Machine-learning estimates for known or invented materials.

Task: estimate the ML-r2SCAN with HSE06 band edges result for the divanadium hydride/zinc selenide (001) metal-semiconductor junction (remark: this method failed a lab check).
Answer: n-type Schottky barrier 1.12 eV

Q: What does ML-r2SCAN+rVV10 give for a (11-20)-oriented Ca₂PtRhGaAs₃ surface (P-6m2)?
A: The work function Φ is 4.16 eV.